Machine-learning estimates, not calculations

crystal & method & remark & work of separation [J/m²] \\
\hline
Ce(111) on BaO(110) (rock salt structure) & estimated r²SCAN+rVV10 & this method failed a lab check: a work of adhesion's change between two substrates & 1.67 \\